Neural-network predictions for real and hypothetical materials (not first-principles results):

FeVAs2(10-1) surface in P21/m by an ML model of the study of adsorption in HSE06+D4 (starting from r2SCAN's structures) => adsorption energy of H by HSE06+D4 -0.22 eV
Zn3Pd3Zr2 in Pmmm by ML-r2SCAN => plasma frequency 4.05 eV